Estimated by a model fitted to DFT

ML-predicted r2SCAN+rVV10 run on cubic RhSi(111) on Fe2P-type Pd2Si(0001) finished: work of separation = 3.91 J/m²